Approximate values: calculated results with some random noise added.

Checked the approximate HSE E_rel (N site, GaN interior, main interface site = 0) for O in place of N at the interface of In0.25Ga0.75N on GaN(0001) (2.85×10¹⁴ per cm²) and got 0.46 eV.
Next is Te substituting for Ge at the interface between GaAs and the Ge(110) substrate (sheet concentration of 1.46×10¹⁴ atoms/cm²), where approximate HSE puts the ΔE vs. main interface site (Ge site, Ge interior) at about 0.35 eV.
Density functional theory with approximate HSE puts the ΔE vs. main interface site (Ge site, Ge interior) for Al in place of Ge or Si at the interface of Si0.5Ge0.5 on Ge(001) (1.55×10¹⁴ per cm²) (remark: the alloy is an ordered stand-in) at about 0.0 eV.
The E_rel (Si site, Si0.5Ge0.5 interior, main interface site = 0) for Ga_Ge or Ga_Si at the Si0.5Ge0.5/Si(110) interface (sheet concentration of 1.19×10¹⁴ atoms/cm²) (remark: the alloy is an ordered stand-in), according to approximate HSE, is about -0.05 eV.
The approximate r²SCAN value of the energy change on moving the impurity from the main interface site to the Si site in the second atomic layer of Si0.5Ge0.5 for Sn_Ge or Sn_Si at the Si0.5Ge0.5/Si(110) interface (sheet concentration of 1.19×10¹⁴ atoms/cm²) (remark: the alloy is an ordered stand-in) is 0.1 eV.
Modelling Al- or Ga-site Sc at the Al0.25Ga0.75As-on-GaAs(001) interface (sheet concentration of 1.56×10¹⁴ atoms/cm²) with approximate HSE, one finds that the E_rel (Ga site, GaAs interior, main interface site = 0) is 0.14 eV.
At the approximate r²SCAN level, the energy change on moving the impurity from the main interface site to the Ga site in the second atomic layer of In0.5Ga0.5P for Fe in place of Al, Ga or In at the interface of In0.5Al0.5P on In0.5Ga0.5P(001) (1.55×10¹⁴ per cm²) is about 0.01 eV.
If approximate r²SCAN is used for S in place of Ge or Si at the interface of Si0.5Ge0.5 on Si(001) (1.69×10¹⁴ per cm²) (remark: the alloy is an ordered stand-in), the resulting energy change on moving the impurity from the main interface site to the Ge site in the second atomic layer of Si0.5Ge0.5 is -0.03 eV.
Note that the approximate r²SCAN energy change on moving the impurity from the main interface site to the Si site in the second atomic layer of Si0.5Ge0.5 for C in place of Ge or Si at the interface of Si0.5Ge0.5 on Ge(001) (1.55×10¹⁴ per cm²) (remark: the alloy is an ordered stand-in) is -0.01 eV.
Here the relative energy of the interface interstitial (main interface site as zero) for interfacial H_i in GaP/Si(001) (sheet concentration of 1.69×10¹⁴ atoms/cm²) is given by approximate r²SCAN as 0.00 eV.
Estimated dopant energy on the Ge lattice site in the second Ge atomic layer from the interface, relative to the primary interface site for the Ge/Si(111) heterojunction with Zn on an interfacial Ge or Si site (sheet concentration of 1.95×10¹⁴ atoms/cm²) (approximate r²SCAN): about 0.0 eV.
The approximate r²SCAN data give the E_rel (Ge site, Si0.5Ge0.5 interior, main interface site = 0) for B_Ge or B_Si at the Si0.5Ge0.5/Si(111) interface (sheet concentration of 1.95×10¹⁴ atoms/cm²) (remark: the alloy is an ordered stand-in) as about 0.0 eV.
Method: approximate r²SCAN; property: energy relative to the main interface site (As site, third atomic layer of GaAs); structure: As- or P-site N at the In0.5Ga0.5P-on-GaAs(001) interface (sheet concentration of 1.56×10¹⁴ atoms/cm²); value: about 0.20 eV.
For the E_rel (substitutional, Si atomic layer 3, main interface site = 0) of the Ge/Si(110) heterojunction with N on an interfacial Ge or Si site (sheet concentration of 1.59×10¹⁴ atoms/cm²) (remark: another sort of site lies lower), approximate r²SCAN yields about 0.14 eV.
The approximate r²SCAN data give the energy with respect to the principal interfacial site when replacing Ga in the eighth atomic plane of GaAs for Al- or Ga-site Be at the AlAs-on-GaAs(001) interface (sheet concentration of 1.56×10¹⁴ atoms/cm²) as -0.02 eV.
Within approximate HSE, the E_rel (Ge site, Si0.5Ge0.5 interior, main interface site = 0) for Sn in place of Ge or Si at the interface of Si0.5Ge0.5 on Si(111) (1.95×10¹⁴ per cm²) (remark: the alloy is an ordered stand-in) comes to about 0.08 eV.
System: interfacial Cu_i in Si0.5Ge0.5/Si(111) (sheet concentration of 1.95×10¹⁴ atoms/cm²) (remark: another sort of site lies lower; the alloy is an ordered stand-in); functional: approximate HSE; energy difference, interstitial in the Si interior minus principal interface site: 0.05 eV.
Going by approximate r²SCAN, the energy change on moving the impurity from the main interface site to the Ga site in the second atomic layer of GaSb for zinc substituted for gallium at the interface of InAs grown on GaSb(001) (sheet concentration of 1.33×10¹⁴ atoms/cm²) should be about -0.03 eV.
